Estimated by a model fitted to DFT

[surrogate r²SCAN+rVV10] Fm-3m Na2O(111) on F-43m BeS(110): work of separation per unit area = 0.3 J m⁻²
[surrogate r²SCAN+rVV10] Ba4Sb2O(001)/CaZnF4(001): work of separation per unit area = 0.78 J m⁻²
[surrogate r²SCAN+rVV10] TiGa3(112)/TaAs(103): work of separation per unit area = 1.99 J m⁻²
[surrogate r²SCAN+rVV10] Ni2In3(0001)/CaF2(111) (remark: this method failed a lab check: work of separation): work of separation per unit area = 0.34 J m⁻²
[surrogate r²SCAN+rVV10] TaRu(101)/PdSb2(110): work of separation per unit area = 2.82 J m⁻²
[surrogate r²SCAN+rVV10] Pm-3m NbIr3(111) on P42/mnm CoF2(101) (remark: this method failed a lab check: work of separation): work of separation per unit area = 1.61 J m⁻²
[surrogate r²SCAN+rVV10] YSe(100)/AlInAs2(100) [zincblende (110)] (remark: this method failed a lab check: work of separation): work of separation per unit area = 1.09 J m⁻²
[surrogate r²SCAN+rVV10] LaRh2(100)/Ti(0001): work of separation per unit area = 4.25 J m⁻²
[surrogate r²SCAN+rVV10] ScPd3(111)/monoclinic MoO2(010): work of separation per unit area = 2.21 J m⁻²
[surrogate r²SCAN+rVV10] Tl(0001) on a VB(111) substrate (remark: this method has passed no lab check, and failed one on pairs that react): interface separation energy = 1.6 J m⁻²
[surrogate r²SCAN+rVV10] LaYO3(110)/Mg2GeO4(111): work of separation per unit area = 2.58 J m⁻²
[surrogate r²SCAN+rVV10] Pt2Si(101)/Ti9Se2(010): work of separation per unit area = 2.69 J m⁻²
[surrogate r²SCAN+rVV10] Fm-3m Pb(111) on Pbcn Rh2S3(100) (remark: this method failed a lab check: work of separation): work of separation per unit area = 1.31 J m⁻²
[surrogate r²SCAN+rVV10] LaSe(100)/ScSb(100): work of separation per unit area = 1.4 J m⁻²
[surrogate r²SCAN+rVV10] NiSb2(010)/CuAlS2(101) (remark: this method failed a lab check: work of separation): work of separation per unit area = 0.67 J m⁻²
[surrogate r²SCAN+rVV10] WTe2(001)/KLaS2(10-14) (remark: this method failed a lab check: work of separation): work of separation per unit area = 0.36 J m⁻²
[surrogate r²SCAN+rVV10] Pnma P2O5(100) on Fm-3m CdO(100): work of separation per unit area = 0.28 J m⁻²
[surrogate r²SCAN+rVV10] Fm-3m Al(111) on Cmcm HfSi2(021): work of separation per unit area = 1.93 J m⁻²
[surrogate r²SCAN+rVV10] YGe3(021)/Cs2PtCl6(111) (remark: this method failed a lab check: work of separation): work of separation per unit area = 0.36 J m⁻²
[surrogate r²SCAN+rVV10] Pm-3m NbIr3(100) on Fm-3m ScS(100): work of separation per unit area = 2.95 J m⁻²
[surrogate r²SCAN+rVV10] NiSb(10-10)/Zr3Te(101): work of separation per unit area = 2.4 J m⁻²
[surrogate r²SCAN+rVV10] Zr(0001)/In6WO12(0001) (remark: this method failed a lab check: work of separation): work of separation per unit area = 4.14 J m⁻²
[surrogate r²SCAN+rVV10] C2/m NiPS3(001) on R-3m AgScO2(0001): work of separation per unit area = 0.96 J m⁻²
[surrogate r²SCAN+rVV10] Al(100)/Sr3P2O8(0001) (remark: this method failed a lab check: work of separation): work of separation per unit area = 0.33 J m⁻²